Learned estimates of DFT results for known or invented materials

Task: estimate the ML-r2SCAN+U on a learned potential's paths result for Mg vacancy (Vac_Mg) diffusion in V2Mg2O7 (space group C2/m, monoclinic) (ion charge: 2, path: the easiest).
Answer: activation energy for migration 1.0 eV

Task: estimate the ML-HSE06 on a learned potential's paths result for interstitial Cu (Cu_i) diffusion in FeCuTeSe (space group Pmm2, orthorhombic) (ion charge: 2, path: the easiest).
Answer: activation energy for migration 0.2 eV

Task: estimate the ML-r2SCAN on a learned potential's paths result for Y vacancy (V_Y) diffusion in ScAgYNaO4 (space group P21/m, monoclinic) (ion charge: 2, path: the easiest).
Answer: activation energy for migration 2.2 eV

Task: estimate the ML-r2SCAN on a learned potential's paths result for O vacancy (V_O) diffusion in ZrHfO4 (space group P21, monoclinic) (ion charge: -2, path: the easiest).
Answer: activation energy for migration 0.6 eV